README: all listed values are machine-learned estimates of what the stated method would give and should not be cited as calculations or measurements. Some random noise has been added.

For the Be-Pt pair (Be_Ti–Pt_Ti) in anatase TiO2 (I4_1/amd, tetragonal), the binding energy (neutral defects, positive means attraction) expected from ML-HSE06 is about 0.68 eV.
Based on ML-HSE06, the association energy (positive means attraction) for neutral pair from neutral constituents for interstitial B next to interstitial Pd in zinc-blende ZnSe (F-43m) is estimated at 2.23 eV.
[ML-HSE06] The binding energy (positive if they attract) (between neutral defects) for As on S's site next to interstitial O in 2H-MoS2 (P63/mmc) is 0.1 eV.
We consider cadmium replacing hafnium complexed with ruthenium replacing hafnium in monoclinic HfO2 (P21/c), for which the ML-HSE06 binding energy for neutral pair from neutral constituents (positive if bound) is 1.0 eV.
Evaluating the association energy (> 0 is attractive) for neutral pair from neutral constituents for interstitial Na neighboring interstitial C (Na$_\text{i}$–C$_\text{i}$) in wurtzite gallium mononitride (P6$_{3}$mc, no. 186) with ML-HSE06 gives 2.6 eV.
We consider the Vac(O)–Co(i) center in monoclinic ZrO2 (P21/c, No. 14), for which the ML-HSE06 binding energy of the complex for neutral pair from neutral constituents (> 0 is attractive) is about 1.47 eV.
If you need the pair binding energy (positive = bound) for neutral defects for a nickel–selenium defect pair (Ni$_{\mathrm{In}}$–Se$_{\mathrm{O}}$) in bixbyite In$_2$O$_3$ (Ia$\bar{3}$), ML-HSE06 gives about 0.66 eV.
According to ML-HSE06, the E_bind for neutral defects (positive = bound) for Pd at an interstitial site paired with C at an interstitial site (Pd_i–C_i) in rhombohedral perovskite AlLaO3 equals 3.9 eV.
At the ML-HSE06 level, the pairing energy (neutral defects, energy cost of separating the pair) for a nearest-neighbor Cd(Ti)–In(Sr) pair in tetragonal strontium titanium oxide (#140) is about 3.5 eV.
With exchange and correlation described by ML-HSE06, the association energy (positive = bound) for neutral pair from neutral constituents for a nitrogen self-interstitial paired with bromine incorporated on the nitrogen sublattice (N_{i}–Br_{N}) in wurtzite aluminum nitride is 3.7 eV.
Turning to a pair made of a Nb-on-Si substitution and an O vacancy (Nb_Si–V_O) in hafnium orthosilicate (I41/amd), the ML-HSE06 binding energy (positive if they attract) (between neutral defects) amounts to 0.73 eV.
For the pair binding energy (neutral charge states, negative if unbound) of the F adatom immediately neighbouring an adsorbed Ru atom in single-layer WS$_2$, ML-HSE06 yields 3.8 eV.
